Estimates from a network trained on simulations for known or invented materials

* amorphous Sr57As43 oxynitride with 34% N: ML-r²SCAN (remark: a learned potential made the glass) energy of formation per atom -2.06 eV per atom
* glassy Si<sub>15</sub>As<sub>56</sub>Te<sub>23</sub>Se<sub>6</sub>: ML-r2SCAN+D3 (remark: a learned potential made the glass) energy of formation per atom 0.05 eV per atom
* glassy (Y<sub>2</sub>O<sub>3</sub>)<sub>0.379</sub>(MgO)<sub>0.428</sub>(SiO<sub>2</sub>)<sub>0.193</sub>: ML-r²SCAN (remark: a learned potential made the glass) energy of formation per atom -3.37 eV per atom
* amorphous Y74Ga18Ti8 oxide: ML-r²SCAN (remark: a learned potential made the glass) energy of formation per atom -3.33 eV per atom
* amorphous Ge51Sb5Se18Te26: ML-r2SCAN+D3 (remark: a learned potential made the glass) energy of formation per atom 0.01 eV per atom
* amorphous Si84Y12Ta4 oxynitride with 10% N: ML-r²SCAN (remark: a learned potential made the glass) energy of formation per atom -2.78 eV per atom
* glassy (SiO<sub>2</sub>)<sub>0.75</sub>(Sc<sub>2</sub>O<sub>3</sub>)<sub>0.156</sub>(Al<sub>2</sub>O<sub>3</sub>)<sub>0.05</sub>(Ta<sub>2</sub>O<sub>5</sub>)<sub>0.044</sub>: ML-r²SCAN (remark: a learned potential made the glass) energy of formation per atom -3.10 eV per atom
* glassy Ge<sub>8</sub>Sb<sub>17</sub>Se<sub>75</sub>: ML-r2SCAN+D3 (remark: a learned potential made the glass) energy of formation per atom -0.08 eV per atom